Estimated by a model fitted to DFT

crystal & space group & case & theory & result \\
\hline
argutite (GeO$_2$) & - & pair made of O-site Si and the vanadium interstitial & estimated HSE06 & binding energy (positive if they attract) (Si_O(0) + vanadium_i(+3) → Si_O–vanadium_i(+3)) 1.43 eV \\
w-AlN & - & Mg_Al substitution beside Fe at an Al site & ML-predicted HSE06 & binding energy (positive if they attract) (Fe_Al(0) + Mg_Al(0) → Fe_Al–Mg_Al(0)) 0.5 eV \\
polar orthorhombic HfO2 & Pca21 & Si_O substitution beside a Br atom occupying an O site & estimated HSE06 & binding energy (Fermi level at the conduction band's bottom) 0.61 eV \\
diamond cubic Si & - & P on Si's site next to interstitial Ni & ML-estimated HSE06 & binding energy (positive if they attract) (Fermi level at the valence band's top) -0.08 eV \\
cubic diamond (C) & - & Cd_C-Ge_C pair & estimated HSE06 & charge-conserving binding energy for Cd_C(-1) + Ge_C(0) → Cd_C–Ge_C(-1) -0.37 eV \\
bulk 2H-WSe2 & - & Ag on W's site next to Be on W's site & ML-predicted HSE06 & binding energy with pair and constituents neutral 1.25 eV \\
β-Ga2O3 & - & single P atom replacing Ga adjacent to a single Zr atom replacing Ga & ML-predicted HSE06 & binding energy with the Fermi level at mid-gap -0.52 eV \\
sinoite (Si2N2O) & - & carbon replacing a nitrogen atom paired with chlorine on the oxygen site & ML-predicted HSE06 & binding energy (positive if they attract) (between neutral defects) 3.42 eV \\
wurtzite GaN & - & one Se atom in place of a host N atom next to the As-on-N substitution & ML-HSE06 & complex binding energy, As_N(0) + Se_N(+1) → As_N–Se_N(+1) 0 eV \\
crystalline InGaZnO4, with Ga and Zn ordered in rows & - & Hf on In's site next to Nb on Zn's site & surrogate HSE06 & energy released by the reaction Hf_In(+1) + Nb_Zn(+2) → Hf_In–Nb_Zn(+3) -0.38 eV \\
wurtzite ZnO & - & interstitial Cu atom directly beside N occupying one O site & ML-predicted HSE06 & fixed-charge binding energy (q = +1) 0.97 eV \\
wurtzite BeO & - & complex of a Li_Be substitution and a Sr_Be substitution & ML-predicted HSE06 & energy lowering upon pairing, Li_Be(0) + Sr_Be(+1) → Li_Be–Sr_Be(+1) 0.99 eV \\
bulk hexagonal BN & - & B_N-Cr_i pair & ML-predicted HSE06 & binding energy (Fermi level at mid-gap) 3.43 eV \\
zinc-blende InP & F-43m & nearest-neighbour configuration of the C_i defect and C at an interstitial site & estimated HSE06 & defect-pair binding energy for C_i(+1) + C_i(+1) → C_i–C_i(+2) 2.02 eV \\
alpha-Ge & - & nearest-neighbour configuration of one Na atom in an interstitial position and C at a site normally held by Ge & estimated HSE06 & binding energy evaluated at mid-gap -0.13 eV \\
tungstenite (WS2) & P63/mmc & complex of Cr at an interstitial site and Hf substituting for W at nearest-neighbour separation & ML-predicted HSE06 & neutral complex dissociation energy 3.39 eV \\
beta-Si3N4 & P63/m & C substituting for Si in the first coordination shell of the Nb-on-Si substitution & estimated HSE06 & charge-conserving binding energy for C_Si(0) + Nb_Si(-1) → C_Si–Nb_Si(-1) 1.68 eV \\
rutile SnO2 & - & Si occupying one Sn site immediately neighbouring one Si atom in place of a host Sn atom & estimated HSE06 & binding energy associated with Si_Sn(0) + Si_Sn(0) → Si_Sn–Si_Sn(0) 0.27 eV \\
monoclinic ZrO2 & - & B on Zr's site next to F on O's site & ML-estimated HSE06 & binding energy (positive if they attract) (Fermi level at mid-gap) 0.79 eV \\
zinc-blende GaSb & - & substitutional Cd on the Ga sublattice paired with a F atom occupying a Sb site & estimated HSE06 & neutral-state association energy 1.2 eV \\
cubic CdTe & - & Sc atom occupying a Cd site beside Cl substituting for Te & ML-HSE06 & pair binding energy at total charge +2 -0.22 eV \\
fluorite CaF2 & - & Sb on Ca's site next to Se on F's site & ML-predicted HSE06 & binding energy for Sb_Ca(-1) + Se_F(-1) → Sb_Ca–Se_F(-2) 0.67 eV \\
zinc-blende ZnSe & - & Ge at a site normally held by Zn as a nearest neighbour of substitutional Sr on the Zn site & surrogate HSE06 & stabilization energy of the pair in Ge_Zn(+2) + Sr_Zn(0) → Ge_Zn–Sr_Zn(+2) 0.17 eV \\
alpha-Al2O3 & - & Ga on Al's site next to Re on Al's site & ML-predicted HSE06 & reaction energy gain for Ga_Al(0) + Re_Al(+2) → Ga_Al–Re_Al(+2) 0.02 eV \\
In0.5Ga0.5As, with In and Ga in alternate (001) planes (the real alloy is mostly random) & - & single In vacancy paired with F occupying one As site at nearest-neighbour distance & surrogate HSE06 & binding energy in the neutral charge state 2.77 eV \\
hexagonal La2O3 & - & Sr_La-Zn_La pair & ML-HSE06 & binding energy of the pair in charge state -2 0.05 eV \\
zinc-blende GaAs & - & Si on Ga's site next to Ta on Ga's site & estimated HSE06 & fixed-charge binding energy (q = +2) -0.24 eV \\
zinc-blende gallium phosphide & F-43m & beryllium replacing gallium adjacent to the vanadium interstitial & surrogate HSE & E$_b$ for ($\mathrm{Be_{Ga}}$-$\mathrm{vanadium_{i}}$)$^{0}$ formed from $\mathrm{Be_{Ga}}^{-1}$ + $\mathrm{vanadium_{i}}^{+1}$ (positive means attraction) 0.76 eV \\
4H-SiC & - & nearest-neighbor pair of substitutional selenium on the silicon sublattice and fluorine at a carbon site & surrogate HSE06 & binding energy (positive if they attract) (F_C(0) + Se_Si(0) → F_C–Se_Si(0)) 2.83 eV \\
rhombohedral LaAlO3 & R-3c & complex of beryllium in place of one lanthanum atom and magnesium substituting for aluminum & estimated HSE06 & binding energy (positive if they attract) (Be_La(+2) + Mg_Al(+1) → Be_La–Mg_Al(+3)) 0.82 eV \\
cubic In2O3 & - & complex of Cd replacing an In atom and Sr at an In site & surrogate HSE06 & equilibrium binding energy at mid-gap -0.28 eV \\
alpha-quartz SiO2 & P3221 & As at a site normally held by Si immediately neighbouring the Na interstitial & surrogate HSE06 & binding energy associated with As_Si(-1) + Na_i(+1) → As_Si–Na_i(0) 1.65 eV \\